Compound, Theory, Remark, Result
amorphous Si90Al5Y5 oxynitride with 30% N, ML-r2SCAN, a learned potential made the glass, ε_s 5.93
Ni(111) coating on LaInO3(010) (orthorhombic perovskite type), ML-r²SCAN+rVV10 with HSE06 band edges, -, n-type Schottky barrier height 1.99 eV